Machine-learning estimates, not calculations

Task: estimate the ML-predicted r2SCAN+rVV10 result for the tetragonal CuAlS2(110)/TiO2(101) [I41/amd] interface.
Answer: work of separation W_sep 1.3 J/m²

Task: estimate the ML-predicted r2SCAN+rVV10 result for the hexagonal Ti2AlC(0001)/rhombohedral MoS2(0001) interface (remark: this method failed a lab check: work of separation).
Answer: work of separation W_sep 3.1 J/m²

Task: estimate the ML-predicted r2SCAN+rVV10 result for the L10 MnPt(001)/CsCl-type ThTe(111) interface.
Answer: work of separation W_sep 2.8 J/m²

Task: estimate the ML-predicted r2SCAN+rVV10 result for Pnma Ni2Si(001) on P63/mmc Re(0001).
Answer: work of separation W_sep 4.7 J/m²

Q: What does ML-predicted r2SCAN+rVV10 give for Im-3m Mo(110) on Pm-3m YZn(110)?
A: The work of separation W_sep is 3.5 J/m².

Task: estimate the ML-predicted r2SCAN+rVV10 result for the rhombohedral Bi(01-15)/fluorite-type PrH2(111) interface.
Answer: work of separation W_sep 0.9 J/m²

Q: What does ML-predicted r2SCAN+rVV10 give for the TiSi2-type RuAl2(001)/trigonal CaMg2Bi2(0001) interface?
A: The work of separation W_sep is 1.6 J/m².

Q: What does ML-predicted r2SCAN+rVV10 give for the B2 ErMg(110)/bcc Na(111) interface?
A: The work of separation W_sep is 0.9 J/m².

Task: estimate the ML-predicted r2SCAN+rVV10 result for the cubic PdCu3(100)/tetragonal Fe2B(001) interface.
Answer: work of separation W_sep 4.5 J/m²

Task: estimate the ML-predicted r2SCAN+rVV10 result for the cubic Sc3InN(110)/bcc W(110) interface.
Answer: work of separation W_sep 2.8 J/m²

Q: What does ML-predicted r2SCAN+rVV10 give for the hexagonal Ti(10-10)/wurtz-stannite Cu2ZnSiS4(010) interface (remark: this method failed a lab check: work of separation)?
A: The work of separation W_sep is 2.2 J/m².

Q: What does ML-predicted r2SCAN+rVV10 give for the monoclinic MoO2(100)/monoclinic NbTe2(20-1) interface?
A: The work of separation W_sep is 0.5 J/m².

Task: estimate the ML-predicted r2SCAN+rVV10 result for the hexagonal NbAu2(10-11)/tetragonal Mo5Si3(101) interface.
Answer: work of separation W_sep 3.5 J/m²

Task: estimate the ML-predicted r2SCAN+rVV10 result for the orthorhombic GeSe(100)/β-BaCu4S3(011) interface.
Answer: work of separation W_sep 0.6 J/m²

Q: What does ML-predicted r2SCAN+rVV10 give for the bcc V(100)/cubic RuGe(100) interface (remark: this method failed a lab check: work of separation)?
A: The work of separation W_sep is 4.4 J/m².

Q: What does ML-predicted r2SCAN+rVV10 give for the rhombohedral Sb(01-15)/monoclinic NbAs2(001) interface?
A: The work of separation W_sep is 1.6 J/m².

Task: estimate the ML-predicted r2SCAN+rVV10 result for the cubic MgAg(100)/hexagonal NbSe2(0001) interface.
Answer: work of separation W_sep 1.7 J/m²

Q: What does ML-predicted r2SCAN+rVV10 give for the fcc Al(111)/tetragonal Sr4As2O(001) interface (remark: this method failed a lab check: work of separation)?
A: The work of separation W_sep is 1 J/m².

Q: What does ML-predicted r2SCAN+rVV10 give for P63/mmc Tc(10-11) on P63/mmc BaNiO3(11-20) (remark: this method failed a lab check: work of separation)?
A: The work of separation W_sep is 2.3 J/m².

Q: What does ML-predicted r2SCAN+rVV10 give for the orthorhombic Pd7Se4(100)/tetragonal TaAs(001) interface?
A: The work of separation W_sep is 3.6 J/m².

Q: What does ML-predicted r2SCAN+rVV10 give for the cubic CaO(100)/cubic PbS(100) interface?
A: The work of separation W_sep is 0.5 J/m².

Task: estimate the ML-predicted r2SCAN+rVV10 result for the rhombohedral Ba3Nb2O8(01-12)/orthorhombic Ge2ON2(100) interface.
Answer: work of separation W_sep 2.1 J/m²

Q: What does ML-predicted r2SCAN+rVV10 give for the cubic SrPd2(100)/rhombohedral BiI3(01-12) interface (remark: this method failed a lab check: work of separation)?
A: The work of separation W_sep is 1.7 J/m².

Q: What does ML-predicted r2SCAN+rVV10 give for the wurtzite-structured ZnO(11−20)–La(111) interface (remark: this method failed a lab check: a work of adhesion's change between two substrates)?
A: The work of separation W_sep is 2.3 J/m².

Q: What does ML-predicted r2SCAN+rVV10 give for P63/mmc VP(10-10) on Fm-3m AgCl(100) (remark: this method failed a lab check: work of separation)?
A: The work of separation W_sep is 0.9 J/m².

Q: What does ML-predicted r2SCAN+rVV10 give for the rhombohedral RbSmS2(10-14)/hexagonal SrAgP(10-10) interface?
A: The work of separation W_sep is 0.7 J/m².

Task: estimate the ML-predicted r2SCAN+rVV10 result for F-43m Li2AgSb(110) on I-42d CuGaS2(101).
Answer: work of separation W_sep 0.9 J/m²

Q: What does ML-predicted r2SCAN+rVV10 give for the hexagonal HfB2(0001)/trigonal SiTe2(0001) interface?
A: The work of separation W_sep is 3 J/m².

Q: What does ML-predicted r2SCAN+rVV10 give for the cubic Fe(110)/perovskite KMgH3(110) interface (remark: this method failed a lab check: work of separation)?
A: The work of separation W_sep is 1.8 J/m².

Task: estimate the ML-predicted r2SCAN+rVV10 result for the C15 NdMg2(111)/cubic C(111) interface (remark: this method failed a lab check: work of separation).
Answer: work of separation W_sep 3.9 J/m²

Task: estimate the ML-predicted r2SCAN+rVV10 result for F-43m SiC(100) on P-4m2 CdZnTe2(001) [zincblende (100)].
Answer: work of separation W_sep 2 J/m²

Q: What does ML-predicted r2SCAN+rVV10 give for the tetragonal NbP(103)/orthorhombic MoP2(111) interface?
A: The work of separation W_sep is 2 J/m².